Approximate values from a learned model

| Formula | Functional | Interface energy [J/m²] |
|---|---|---|
| GaAs(001) contacted by TaIr<sub>3</sub> | ML-r²SCAN | 1.4 |
| Pd on Si(001), with segregated Al | ML-r²SCAN | -3.4 |
| InGaAs<sub>2</sub>(001) contacted by Ca<sub>5</sub>Si<sub>3</sub> | ML-r²SCAN | -1.0 |
| Si(111) contacted by Rh<sub>2</sub>Sb | ML-r²SCAN | -1.0 |
| BeTe(110) contacted by YPb<sub>2</sub> | ML-r²SCAN | -0.4 |
| β-Ga<sub>2</sub>O<sub>3</sub>(100) contacted by Ti<sub>5</sub>Si<sub>3</sub> | ML-r²SCAN | -1.6 |
| 3C-SiC(001) contacted by Au<sub>5</sub>Sn | ML-r²SCAN | 0.9 |
| BeTe(001) contacted by Y<sub>5</sub>Ge<sub>3</sub> | ML-r²SCAN | -0.5 |
| ZnO(10-10) contacted by PtGe<sub>2</sub> | ML-r²SCAN | 1.1 |
| HfB2 on H-terminated diamond(001) | ML-r²SCAN | 3.3 |
| NiSb2 on SiGe(110) | ML-r²SCAN | 0.7 |
| NbSn2 on diamond(111) | ML-r²SCAN | 3.5 |
| Pd on Si(111), with segregated Ca | ML-r²SCAN | -3.7 |
| TiPt3 on AlN(000-1) | ML-r²SCAN | 1.8 |
| CdTe(110) contacted by Pt | ML-r²SCAN | 0.5 |
| AlGaN<sub>2</sub>(10-10) contacted by Y<sub>3</sub>Si<sub>5</sub> | ML-r²SCAN | 0.4 |
| CdS(000-1) contacted by WIr<sub>3</sub> | ML-r²SCAN | 1.5 |
| Ge(110) contacted by NbN | ML-r²SCAN | 0.9 |
| ScAu on InGaP2(110) | ML-r²SCAN | -0.3 |
| 3C-SiC(110) contacted by VSi<sub>2</sub> | ML-r²SCAN | 2.9 |
| InGaP<sub>2</sub>(001) contacted by TiIr | ML-r²SCAN | 0.4 |
| AlGaSb<sub>2</sub>(001) contacted by ScPd<sub>3</sub> | ML-r²SCAN | 0.2 |
| WB on GaN(10-10) | ML-r²SCAN | 2.3 |
| InP(001) contacted by Hf | ML-r²SCAN | -1.3 |